Neural-network predictions for known or invented materials (not calculations)

[ML-HSE06 hybrid DFT] (20-1) Ba2Sb2O2S3 surface in C2/m, from the bulk band edges: electron affinity = 2.75 eV
[ML-HSE06 hybrid DFT] (110) BaCdAlF7 surface in P2/c, from the bulk band edges: electron affinity = 2.15 eV
[ML-HSE06 hybrid DFT] (110) BaSnSiO5 surface in C2/c, from the bulk band edges: electron affinity = 3.14 eV
[ML-r2SCAN meta-GGA] Ba3ZnTa2O9 in P-3m1, (0001) surface, from the bulk band edges: electron affinity = 0.67 eV
[ML-r2SCAN meta-GGA] AlNbO4 in C2/m, (40-1) surface, from the bulk band edges: electron affinity = 3.75 eV
[ML-HSE06 hybrid DFT] RaTiO3 in C2221, (001) surface, from the bulk band edges: electron affinity = 2.23 eV
[ML-HSE06 hybrid DFT] (001) Y2ZnSe4 surface in Pnma, from the bulk band edges: electron affinity = 3.63 eV
[ML-HSE06 hybrid DFT] (40-1) SrAs3O8 surface in Cm, from the bulk band edges: electron affinity = 4.05 eV
[ML-HSE06 hybrid DFT] (102) ordered AgGa0.5Al0.5Se2 surface in I-42m, from the bulk band edges: electron affinity = 4.50 eV
[ML-r2SCAN meta-GGA] KSc(SeO4)2 in C2/m, (13-1) surface, from the bulk band edges: electron affinity = 3.86 eV
[ML-r2SCAN+rVV10] Tl5Se2I in I4/mcm, (110) surface, from the bulk band edges: electron affinity = 3.56 eV
[ML-r2SCAN+U] (100) Ti(OH)4 surface in Fdd2, from the bulk band edges: electron affinity = 3.21 eV